crystal	functional	remark	mass density (ρ) [g/cm^3]
Se53Si41Te6 glass	ML-r2SCAN+rVV10	a learned potential made the glass	3.30
amorphous Mo67Ti26N7	ML-DFT-r2SCAN	a learned potential made the glass	8.36
Si0.75Ba0.25OxNy glass (N/(N+O) = 0.2)	ML-r2SCAN+rVV10	a learned potential made the glass	3.45
amorphous Al55Zr23Ge22 oxide	ML-r2SCAN+rVV10	a learned potential made the glass	4.11
Zr0.42La0.32Ta0.26O1.97 glass	ML-r2SCAN+rVV10	a learned potential made the glass	6.51
N10Sc46Se14Te30 glass	ML-r2SCAN+rVV10	a learned potential made the glass	4.59
amorphous Sn43Zn35Sb22 oxide	ML-r2SCAN+rVV10	a learned potential made the glass	6.24
amorphous As53In26S21	ML-r2SCAN+rVV10	a learned potential made the glass	5.11
Sn0.56In0.39Mg0.05O1.755 glass	ML-r2SCAN+rVV10	a learned potential made the glass	6.60
amorphous As33Ga67	ML-r2SCAN+rVV10	a learned potential made the glass	5.38
glassy Co10Ni11Ta9Zr70	ML-DFT-r2SCAN	a learned potential made the glass	7.69
Ta0.75La0.15Zr0.1O2.3 glass	ML-r2SCAN+rVV10	a learned potential made the glass	7.33
Zr0.42Zn0.38In0.2O1.52 glass	ML-r2SCAN+rVV10	a learned potential made the glass	5.79
amorphous B84Mg16 oxide	ML-r2SCAN+rVV10	a learned potential made the glass	2.10
Ge7Se74Te19 glass	ML-r2SCAN+rVV10	a learned potential made the glass	4.57
Nb0.65Si0.35O2.325 glass	ML-r2SCAN+rVV10	a learned potential made the glass	3.46
Zr0.84Bi0.16O1.92 glass	ML-r2SCAN+rVV10	a learned potential made the glass	6.09
Hf0.54Ba0.37In0.09O1.585 glass	ML-r2SCAN+rVV10	a learned potential made the glass	7.30
Ta0.32Al0.25Nb0.24La0.19O2.06 glass	ML-r2SCAN+rVV10	a learned potential made the glass	5.87
amorphous Hf89Zr8Mo3 oxide	ML-r2SCAN+rVV10	a learned potential made the glass	9.06
Hf0.65Zr0.24Si0.11OxNy glass (N/(N+O) = 0.34)	ML-r2SCAN+rVV10	a learned potential made the glass	8.18
B0.54Zr0.29Al0.14Si0.03OxNy glass (N/(N+O) = 0.38)	ML-r2SCAN+rVV10	a learned potential made the glass	3.50
Ta0.71Al0.29O2.21 glass	ML-r2SCAN+rVV10	a learned potential made the glass	6.60
Si0.74Ti0.26O2 glass	ML-r2SCAN+rVV10	a learned potential made the glass	2.47